compound & space group & functional & absorption cross section per unit volume of a small sphere in water from 700 to 1350 nm [μm²/μm³] \\
\hline
orthorhombic Ca$_{8}$Zn$_{3}$Au$_{2}$ & #65 & ML-r2SCAN meta-GGA & 5.11 \\
rhombohedral SrAuSn$_{2}$ & #166 & ML-r2SCAN meta-GGA & 5.55 \\
Au2Ni & Immm & ML-r2SCAN meta-GGA & 4.28 \\
tetragonal Ti$_{4}$Nb$_{3}$SiNiC$_{3}$ & #129 & ML-r2SCAN meta-GGA & 4.83 \\